Rough figures, taken from calculations and perturbed at random

Q: What does approximate HSE06 give for Y on Hf's site next to a vacancy of O in HfO2 (Pca21)?
A: The E_bind ((Y(Hf)-v(O))^0 from Y(Hf)^- + v(O)^+, positive means attraction) is 0.88 eV.

Q: What does approximate HSE06 give for vacancy-assisted diffusion of substitutional sulfur on silicon sites in 4H-silicon carbide (2- charge state)?
A: The 2D migration barrier in the (0 0 1) plane is 4.77 eV.